# A fitted model's guesses for materials that may not exist

With ML-r²SCAN, we obtain for crystalline MoTiC2 on amorphous Al2O3 (remark: a learned potential made the glass; this method failed a lab check) an effective metal work function of 4.17 eV.
Calculations on Ge3LaO13PbY3 (P63, No. 173) with ML-r²SCAN yield a formation energy per atom of -2.82 eV/atom.
With ML-r²SCAN, we obtain for the Sc-Ir-Ga compound Sc4Ir3Ga (P4/mmm, No. 123) a K0 of 147 GPa.
With ML-r²SCAN, we obtain for the (100) surface of sodium niobium sulfide (Na3NbS4) (P-421c, No. 114) an E_vac − E_VBM of 5.72 eV.
With ML-r²SCAN with HSE06's shift, we obtain for non-crystalline Ge0.38B0.27Te0.21La0.14O1.79 (remark: a learned potential made the glass; this method failed a lab check) an estimated band gap energy by the Tauc method of 4.49 eV.
With ML-r²SCAN+rVV10 with HSE06 band edges, we obtain for Sb vacancy in In2AlSb3 (I-4m2) (remark: further charges may be stable) an acceptor level (0/−) above Ev of 0.41 eV.
Calculations on potassium gadolinium molybdenum oxide (K5GdMo4O16) (P2/m, No. 10) with ML-r²SCAN+U yield an estimated band gap of 4.31 eV.
With ML-r²SCAN, we obtain for Zr4Ti3Al4CrCo4 (F-43m) a plasma energy ħω_p of 1.47 eV.
Calculations on the (11-20) surface of Al2As4Ga2Hg2SSe (P3m1, No. 156) with ML-r²SCAN yield an E_vac − E_VBM of 5.51 eV.
With ML-r²SCAN, we obtain for the V-Ni-Pt compound VNi3Pt2 (Cmmm, No. 65) a rigidity modulus of 104 GPa.
With ML-r²SCAN, we obtain for the (100) surface of Y-Be-Al compound YBe4Al (F-43m, No. 216) an E_vac − EF of 3.73 eV.
Calculations on CdCu3F18Ni3Zn2 (C2/m, No. 12) with ML-r²SCAN+U (remark: without LO-TO splitting) yield a maximum zone-center phonon frequency (no LO-TO splitting) of 542 cm⁻¹.